# Learned estimates of DFT results for materials that may not exist

With ML-r2SCAN with hybrid band edges, we obtain for a-La0.9Ga0.1O1.5 on top of 4H-SiC (remark: a learned potential made the glass; this method failed a lab check) an electron barrier of 0.17 eV.
Calculations on a-In2O3 on top of 1L-WSe2 with ML-r2SCAN with hybrid band edges (remark: a learned potential made the glass; this method failed a lab check) yield an electron barrier of -1.66 eV.
Calculations on a-Ba0.6Ta0.4O1.6 on top of Si with ML-r2SCAN with hybrid band edges (remark: a learned potential made the glass; this method failed a lab check) yield an electron barrier of 1.39 eV.
With ML-r2SCAN with hybrid band edges, we obtain for a-Si0.8Al0.2Hf1.27 on top of 4H-SiC (remark: a learned potential made the glass; this method failed a lab check) an electron barrier of 0.24 eV.
Calculations on a-Al0.6Si0.4N1.13 on top of 1L-MoS2 with ML-r2SCAN with hybrid band edges (remark: a learned potential made the glass; this method failed a lab check) yield an electron barrier of 1.55 eV.
With ML-r2SCAN with hybrid band edges, we obtain for a-Mg2In2O5 on top of 4H-SiC (remark: a learned potential made the glass; this method failed a lab check) an electron barrier of -1.81 eV.
With ML-r2SCAN with hybrid band edges, we obtain for amorphous B0.9Mg0.1O1.45 on 4H-SiC (remark: a learned potential made the glass; this method failed a lab check) an electron barrier of 3.31 eV.
Calculations on a-Y0.9Hf0.1O1.55 on top of 1L-MoS2 with ML-r2SCAN with hybrid band edges (remark: a learned potential made the glass; this method failed a lab check) yield an electron barrier of 3.42 eV.
With ML-r2SCAN with hybrid band edges, we obtain for a-Al2Ti2O7 on top of GaSb (remark: a learned potential made the glass; this method failed a lab check) an electron barrier of 1.23 eV.
With ML-r2SCAN with hybrid band edges, we obtain for a-La0.6Mg0.4O1.3 on top of GaN (remark: a learned potential made the glass; this method failed a lab check) an electron barrier of 1.56 eV.
Calculations on a-Si0.9Er0.1O1.95 on top of GaN with ML-r2SCAN with hybrid band edges (remark: a learned potential made the glass; this method failed a lab check; 4f levels left out) yield an electron barrier of 3.79 eV.
With ML-r2SCAN with hybrid band edges, we obtain for a-Si0.9Nb0.1O2.05 on top of GaN (remark: a learned potential made the glass; this method failed a lab check) an electron barrier of 2.87 eV.
With ML-r2SCAN with hybrid band edges, we obtain for amorphous Tm0.8Ho0.2O1.5 on GaN (remark: a learned potential made the glass; this method failed a lab check; 4f levels left out) an electron barrier of 1.34 eV.
Calculations on a-Si0.7Y0.3O1.35N0.34 on top of 4H-SiC with ML-r2SCAN with hybrid band edges (remark: a learned potential made the glass; this method failed a lab check) yield an electron barrier of 1.86 eV.
Calculations on a-Sc0.9B0.1O1.5 on top of GaN with ML-r2SCAN with hybrid band edges (remark: a learned potential made the glass; this method failed a lab check) yield an electron barrier of 1.93 eV.
Calculations on a-B2Si2O7 on top of 1L-MoTe2 with ML-r2SCAN with hybrid band edges (remark: a learned potential made the glass; this method failed a lab check) yield an electron barrier of 2.87 eV.